Machine-learning estimates, not calculations

We ran ML-HSE06 on Mn on Zr's site next to W on Zr's site in monoclinic ZrO2 and found that its binding energy when E_F lies at mid-gap is 0.92 eV.